intermetallic Nb2YRh [Cmcm, #63] was studied in ML-DFT (r2SCAN), where its universal anisotropy equals 0.4.
CrGeWO6 [P42nm] was studied in ML-r²SCAN+U and HSE06, where its highest polar LO phonon frequency equals 824 1/cm.
barium indium hafnium selenide (Ba4In4HfSe12) [P-421c, #114] was studied in ML-r²SCAN+rVV10, where its estimated min. direct gap equals 2.1 eV.
Within ML-hybrid DFT (HSE06), MgCa2Ti2H14 [I4/mmm] is found to have a refractive index anisotropy (Δn) of 0.12.